Crystal & Symmetry & Theory & Remark & Highest zone-center phonon frequency [cm-1] \\
\hline
strontium calcium bismuth nitride Sr$_2$CaBiN & #123 & ML-r2SCAN & without LO-TO splitting & 290 \\